amorphous Si69Al15Mg9B7 oxynitride with 7% N
functional: ML-r2SCAN with HSE06's shift
remark: a learned potential made the glass; this method failed a lab check
predicted Tauc gap: 6.44 eV

amorphous Al$_{0.77}$Hf$_{0.17}$Si$_{0.06}$O$_{0.646}$N$_{0.646}$
functional: ML-r2SCAN with HSE06's shift
remark: a learned potential made the glass; this method failed a lab check
predicted Tauc gap: 4.14 eV

Rb$_{2}$BrF (space group #129)
functional: ML-DFT (r2SCAN)
r2SCAN-calculated ε$_{inf}$: 2.31

KZn2TlSb2 (space group P-3m1), (01-13) surface
functional: ML-RPBE
E$_{ads}$(N) from RPBE: 1.58 eV

film of cubic SrTiO$_{3}$(100) on rhombohedral CdCl$_{2}$(0001)
functional: ML-r2SCAN+rVV10 with HSE06 band edges
valence band offset of SrTiO$_{3}$ with respect to CdCl$_{2}$: 2.58 eV

β-Al$_{0.75}$In$_{0.25}$GaO$_{3}$–β-(Al$_{0.625}$Ga$_{0.375}$)$_{2}$O$_{3}$ heterointerface, ($\bar{2}$01) orientation, at the in-plane lattice constant of β-Al$_{1.5}$Ga$_{0.5}$O$_{3}$
functional: an ML model of a dielectric-dependent hybrid with spin–orbit coupling
remark: this method failed a lab check
conduction band offset of β-Al$_{1.25}$Ga$_{0.75}$O$_{3}$ with respect to β-Al$_{0.75}$In$_{0.25}$GaO$_{3}$: 0.66 eV

PdTi$_{3}$Li (space group #2)
functional: ML-DFT (r2SCAN)
heat of formation: -0.17 eV per atom

sodium iodide (space group #216)
functional: ML-r2SCAN and r2SCAN+rVV10
ε$_{∞}$: 2.65

HgLu$_{2}$Ba$_{3}$O$_{12}$ (space group #2)
functional: ML-hybrid DFT (HSE06)
predicted energy gap: 3.09 eV

arsenic(III) telluride (space group #12), praseodymium dopant on an arsenic site
functional: ML-hybrid DFT (HSE06)
remark: further charges may be stable; 4f levels left out
charge-state transition level (0/-1) referenced to the VBM: 0.87 eV

Zn$_{4}$SrF$_{12}$ (space group #12)
functional: ML-r2SCAN+U
predicted energy gap: 0.00 eV

Mo$_{2}$PdSr$_{4}$O$_{12}$ (space group #59)
functional: ML-DFT (r2SCAN)
heat of formation: -2.46 eV per atom

Mo(110) on an YSi(010) substrate
functional: ML-r2SCAN+rVV10
remark: this method failed a lab check
interfacial work of separation: 2.81 J m-2

amorphous Ge25Sb14S37Te24
functional: ML-r2SCAN+rVV10
remark: a learned potential made the glass
energy of formation ΔE$_{f}$: -0.12 eV per atom

InMnTa$_{6}$ (space group #200)
functional: ML-DFT (r2SCAN)
plasma energy ħω_p: 3.00 eV

Sn$_{2}$BaO$_{3}$ (space group #15), potassium dopant on a barium site
functional: ML-DD-RSH-CAM
remark: further charges may be stable
charge-state transition level (0/-1) referenced to the VBM: 0.07 eV

ScRu4Ga3 (space group P6/mmm)
functional: ML-r2SCAN+rVV10
K$_{0}$: 197 GPa

Pbcn W2C(101) on R-3m LaSb5O12(10-14)
functional: ML-r2SCAN+rVV10 with HSE06 band edges
remark: this method failed a lab check
electron barrier height: 1.39 eV

PbTiO$_{3}$–BaZrO$_{3}$ heterointerface, (001) orientation, at the in-plane lattice constant of BaSnO$_{3}$
functional: an ML model of a dielectric-dependent hybrid with spin–orbit coupling
remark: this method failed a lab check
valence band offset of PbTiO$_{3}$ with respect to BaZrO$_{3}$: 1.30 eV

monolayer MoTe2 on ZrSiTe
functional: ML-r2SCAN+rVV10 with HSE06 band edges
remark: this method failed a lab check
electron barrier height: 1.17 eV

RbIrSb2S7 (space group C2)
functional: ML-DFT (r2SCAN)
valence-band hole effective mass: 1.53 m_e

SiGe (18.75% Ge)–SiGe (31.25% Ge) heterointerface, (001) orientation, at the in-plane lattice constant of Si$_{0.40625}$Ge$_{0.59375}$
functional: ML-HSE06 with spin–orbit coupling
remark: this method failed a lab check
valence band offset of Si$_{0.8125}$Ge$_{0.1875}$ with respect to Si$_{0.6875}$Ge$_{0.3125}$: -0.06 eV

Au$_{2}$Bi$_{8}$Sr$_{3}$O$_{18}$ (space group #127), hydrogen dopant on an oxygen site
functional: ML-r2SCAN with HSE06 band edges
remark: further charges may be stable
charge-state transition level (0/-1) referenced to the VBM: 2.20 eV

film of antifluorite Rh$_{2}$P(111) on cubic CdF$_{2}$(111)
functional: ML-r2SCAN+rVV10
remark: this method failed a lab check
interfacial work of separation: 0.81 J m-2